* Be₂SnGeSb₄ [I4̄]: ML-DFT (r2SCAN) mean κ_lat at 300 K with no phonon–isotope scattering (r2SCAN phonon BTE) 24.3 W m⁻¹ K⁻¹
* Sr₃LiSbO₆ [R3̄c], calculated at 300 K: ML-DFT (r2SCAN) phonon thermal conductivity of the isotopically pure crystal 2.56 W m⁻¹ K⁻¹